A fitted model's guesses for possibly hypothetical materials (not calculations)

Ta3Cu4 (I4/mmm) was studied in ML-r²SCAN, where its C66 equals 115.2 GPa.

Within ML-r²SCAN, Os2Ir5Al8 (Cmmm) is found to have a C66 of 138.8 GPa.

Ca4Mg2Ta6Co3O24 (#15) was studied in ML-r2SCAN+U, where its C66 equals 65.8 GPa.

Within ML-r²SCAN, RbV7O16 (#1) is found to have a C66 of 34.9 GPa.

Sr5Ni2C4 (Cmce) was studied in ML-r²SCAN, where its C66 equals 14.3 GPa.

Within ML-r²SCAN, HfNb5Au6 (#12) is found to have a C66 of 77.3 GPa.

NbIO5 (#123) was studied in ML-r2SCAN+U, where its C66 equals 60.0 GPa.

Cu4Te2SeO (I-42m) was studied in ML-r²SCAN, where its C66 equals 20.7 GPa.

La2Mg8Al7Zn9 (#12) was studied in ML-r²SCAN, where its C66 equals 43.8 GPa.

Within ML-r²SCAN, Nb4Ni3Ir (#25) is found to have a C66 of 94.1 GPa.

Ag2HfAs2O6 (#12) was studied in ML-r²SCAN, where its C66 equals 32.8 GPa.

Within ML-r²SCAN, Ac2SiO4(CN2) (#2) is found to have a C66 of 37.0 GPa.

MgW2Ir3 (#123) was studied in ML-r²SCAN, where its C66 equals 112.3 GPa.

Sr3RuTe2 (I4/mmm) was studied in ML-r2SCAN+rVV10, where its C66 equals 37.9 GPa.

Cd2GdCu2GaO7 (#46) was studied in ML-r²SCAN, where its C66 equals 45.1 GPa.

Within ML-r²SCAN, TaIrAu (Imm2) is found to have a C66 of 161.0 GPa.

Ni5SiGe (P4/mmm) was studied in ML-r²SCAN, where its C66 equals 113.8 GPa.

Within ML-r2SCAN+rVV10 and r2SCAN, CaZnTe2 (#26) is found to have a C66 of 10.9 GPa.

Mn2Al10SnRh (#38) was studied in ML-r²SCAN, where its C66 equals 69.8 GPa.

Ba2ZnTeS5 (Cmc21) was studied in ML-r2SCAN+rVV10, where its C66 equals 25.4 GPa.

Ni3CuZn2 (#123) was studied in ML-r²SCAN, where its C66 equals 90.5 GPa.

Within ML-r2SCAN+rVV10, ordered Cs0.5Rb0.25K0.25I (#10) is found to have a C66 of 5.2 GPa.

Within ML-r²SCAN, SrZn2AlBi (I4mm) is found to have a C66 of 23.5 GPa.

Ca2MgHf (#123) was studied in ML-r²SCAN, where its C66 equals 17.2 GPa.

ScSn2Ge2 (#129) was studied in ML-r²SCAN, where its C66 equals 30.2 GPa.

Sr13Au2 (#2) was studied in ML-r²SCAN, where its C66 equals 9.4 GPa.

Within ML-r²SCAN, Zr5Pt3Cu2Al15 (#107) is found to have a C66 of 92.7 GPa.

Within ML-r2SCAN+rVV10, Y5GeSe5 (#12) is found to have a C66 of 31.0 GPa.

Within ML-r2SCAN+U, SrTa3Ti2As3O18 (#2) is found to have a C66 of 50.1 GPa.

Ba2Ag3CaBi4 (#115) was studied in ML-r2SCAN+rVV10, where its C66 equals 20.2 GPa.

MnAlIr6 (#123) was studied in ML-r²SCAN, where its C66 equals 176.1 GPa.

NaMnPtO4 (#12) was studied in ML-r²SCAN, where its C66 equals 40.7 GPa.